README: all listed values are machine-learned estimates of what the stated method would give and should not be cited as calculations or measurements. Some random noise has been added.

Entry for the amorphous Nb2O5/Si(001) interface with an interstitial Mn atom (remark: an idealized interface; a learned potential made the glass): ML-r2SCAN interface segregation energy = about -0.5 eV.
Next is the Co_Si substitutional defect and Co at a site normally held by Si side by side in Si (Fd-3m), where ML-HSE06 puts the neutral-state binding energy at 0.72 eV.
Entry for a complex of the Ni-on-Si substitution and Hf occupying one Si site at nearest-neighbour separation in SiGe (F-43m): ML-HSE06 binding energy (cost of moving the two defects far apart, all species neutral) = 1.1 eV.
ML-HSE06 binding energy (energy released when two neutral defects form a neutral pair) for substitutional Cl on the Ge site next to a single Pd interstitial in germanium: about 1.6 eV.
Turning to Rh(001) on fluorite-type ThO2(111) with 3.7 atoms/nm² of C between them (remark: not checked against measurements), the ML-r2SCAN relaxed film-substrate work of separation amounts to about 0.8 J/m².
The table lists the ML-HSE06 binding energy (cost of moving the two defects far apart, all species neutral) for fluorite CeO2 with the Na_i defect sitting right next to a single C interstitial as about 2.31 eV.
For one As atom in place of a host O atom and one Ti atom in place of a host Zr atom in adjacent positions in the HfZrO4 (Pc) lattice, ML-HSE06 gives the binding energy (drop in energy from two distant neutral defects to one neutral pair) as 1.1 eV.
In the ML-HSE06 description of interstitial Mn attached to a vacancy decorated with two Sb on adjacent substitutional sites in Ge (remark: all defects neutral), the interstitial-to-cluster binding energy is 3.19 eV.
For a pair of adjacent defects in germanium comprising one Au atom in place of a host Ge atom and C at a site normally held by Ge, the pair dissociation energy (energy needed to split the neutral pair into isolated neutral defects) at the ML-HSE06 level of theory is 0.45 eV.
ML-HSE06 predicts the binding energy (separated minus paired, all defects neutral) for a single Na interstitial paired with S occupying one Ge site at nearest-neighbour distance in SiGe to be 0.99 eV.
For the binding energy (neutral pair relative to its separate neutral parts, positive if bound) of the nearest-neighbour configuration of Nb at a site normally held by Ce and a single N interstitial in CeO2 (Fm-3m), ML-HSE06 yields 2.6 eV.
